Properties predicted by machine learning:

formula, space group, theory, index of refraction n for 589 nm light
CaScNbO5, P2_1/c, ML-r2SCAN shifted to the HSE06 gap, 2.1
Bi4O5At2, P21, ML-r2SCAN shifted to the HSE06 gap+SOC, 3.0
FrKMnBr4, P21/m, ML-r2SCAN+U shifted to the HSE06 gap, 1.8
AgPb2PaSe5, Cmc2_1, ML-r2SCAN shifted to the HSE06 gap+SOC, 3.7